Surrogate-model predictions

Pd4S (100) [P-421c]/Hf5Ge3 (10-10) [P63/mcm] interface by estimated r2SCAN+rVV10 => work of separation 4.78 J m⁻²
ScB2 (10-11) [P6/mmm]/Te2O5 (100) [P21] interface by estimated r2SCAN+rVV10 (remark: this method failed a lab check: work of separation) => work of separation 4.62 J m⁻²
Pd3Te2 (010) [Cmcm]/Al (110) [Fm-3m] interface by estimated r2SCAN+rVV10 => work of separation 2.74 J m⁻²
NbN (100) [Fm-3m]/Y2BiO2 (101) [I4/mmm] interface by estimated r2SCAN+rVV10 => work of separation 1.24 J m⁻²
AuZn (110) [Pm-3m]/Ti3B4 (001) [Immm] interface by estimated r2SCAN+rVV10 => work of separation 2.89 J m⁻²
Cu6Sn5 (110) [C2/c]/TiC (100) [Fm-3m] interface by estimated r2SCAN+rVV10 => work of separation 1.99 J m⁻²
Mo2N (001) [I41/amd]/KPrO2 (0001) [R-3m] interface by estimated r2SCAN+rVV10 (remark: this method failed a lab check: work of separation) => work of separation 0.45 J m⁻²
TaRu (111) [P4/mmm]/Ru5Si3 (110) [Pbam] interface by estimated r2SCAN+rVV10 => work of separation 5.38 J m⁻²
Cu (100) [Fm-3m]/HfIr3 (111) [Pm-3m] interface by estimated r2SCAN+rVV10 => work of separation 3.95 J m⁻²
CaAg (010) [Cmcm]/Zn (10-10) [P63/mmc] interface by estimated r2SCAN+rVV10 => work of separation 1.56 J m⁻²
PdSb2 (110) [Pa-3]/MoP (10-10) [P-6m2] interface by estimated r2SCAN+rVV10 => work of separation 1.68 J m⁻²
Pm-3m SrHg(100) on Pa-3 FeS2(100) by estimated r2SCAN+rVV10 (remark: this method failed a lab check: work of separation) => work of separation 1.9 J m⁻²
TiRe (110) [Pm-3m]/CaCl2 (110) [Pnnm] interface by estimated r2SCAN+rVV10 (remark: this method failed a lab check: work of separation) => work of separation 0.93 J m⁻²
P4/mbm Nb3B2(100) on Pm-3m TiTc(110) by estimated r2SCAN+rVV10 => work of separation 4.87 J m⁻²
TiAl3 (001) [I4/mmm]/SrSnO3 (010) [Pnma] interface by estimated r2SCAN+rVV10 (remark: this method failed a lab check: work of separation) => work of separation 2.96 J m⁻²
PdCoO2 (0001) [R-3m]/PdGe (011) [Pnma] interface by estimated r2SCAN+rVV10 => work of separation 3.7 J m⁻²